ML-r2SCAN+rVV10 gives calcium oxide (110) (rock salt structure) covered by sodium(110) (remark: this method failed a lab check) a reversible work per unit area to separate the interface into two free surfaces of 0.9 J/m2.
an ML model of the study of adsorption in HSE06+D4 (starting from r2SCAN's structures) gives the (10-11) surface of Ga3Te2 [R32] a ΔE_ads of O (HSE06-D4) of 0.4 eV.